{"compound": "ZrGa₂ on an AlN(0001̄) substrate", "method": "ML-r2SCAN meta-GGA", "interface energy [J/m²]": 2.12}
{"compound": "V₂AlC on an AlGaAs₂(110) substrate", "method": "ML-r2SCAN meta-GGA", "interface energy [J/m²]": 1.00}